Estimates, from a fitted model

# ML-estimated linear thermal expansion coefficient [10⁻⁶ K⁻¹]; ML-estimated compression modulus [GPa]
Gd3GeAsO9 = 7.1, 144
Hf0.94Zr0.06N1.33 = 7.5, 233
CoCuAs2 = 13, 108
Na2NiO8Si3 = 13, 67
Ga2GeO5 = 6.6, 135
Ba0.8Pb0.2F2 = 20, 58
Rb2Be2Si6O15 = 10, 63
Cr1.63Ga0.37O3 = 7.2, 224